# Approximate values from a learned model for materials that may not exist

At the ML-r²SCAN+rVV10 level, a two-layer TiNbSe4 slab (remark: this method failed a lab check) shows a work of separation of 0.356 J/m².

At the ML-r²SCAN level, intermetallic Al5Fe5Ni12 (R3m) shows a plasma frequency of 4.31 eV.

According to ML-r²SCAN, PbPt on a SiO2 substrate (remark: a learned potential made the glass) has a unrelaxed work of separation of 0.09 J/m².

According to ML-r²SCAN, the magnesium beryllium nitride MgBe2N2 (P-3m1) has a static dielectric constant of 12.0.

At the ML-HSE06 with spin–orbit coupling level, the junction between Hg0.5Cd0.5S and Cd0.375Mg0.625S0.9375Se0.0625 (substrate: Zn0.375Mg0.625Se(001)) (remark: this method failed a lab check) shows an electron barrier from the first layer into the second of 1.37 eV.

According to ML-r²SCAN, Ga8Au (I4/mmm) has a bulk modulus of 67 GPa.

At the ML-r²SCAN level, intermetallic La2NbIn8 (P4/mmm) shows a plasma frequency of 3.74 eV.

According to ML-r²SCAN+rVV10, a-Ge14Se39Te47 (remark: a learned potential made the glass) has a Young's modulus of 16.6 GPa.

At the ML-r²SCAN+rVV10 with HSE06 band edges level, vanadium replacing Sn in silver beryllium tin selenide Ag2BeSnSe4 (I-4) (defect formation energy minimized over growth conditions) (remark: further charges may be stable) shows a formation energy with Fermi level in mid gap of 0.89 eV.

At the ML-r²SCAN+rVV10 with HSE06 band edges level, the NbSb2(001) (C2/m)/MgO(100) (Fm-3m) interface (remark: this method failed a lab check) shows an electron barrier of 2.54 eV.

At the ML-r²SCAN level, YbHC (Fm-3m) shows a predicted band gap of 0.00 eV.

At the ML-r²SCAN level, HoCdAs4PS4 (R3m) shows a bulk modulus of 32.6 GPa.

At the ML-r²SCAN level, the scandium cobalt silicide Sc4CoSi3 (R3m) shows a bulk modulus of 95 GPa.

At the ML-r²SCAN+D4 level, HfBi (P4/nmm) shows a formation energy of -0.21 eV/atom.

At the ML-r²SCAN+rVV10 level, Ru(0001) on top of Nb2C(01−12) (anti-CdI2 structure) (remark: this method failed a lab check) shows a work of separation of 4.25 J/m².

According to ML-PBEsol, Ca2Si3O8 (P-421m) has a formation energy of -2.97 eV/atom.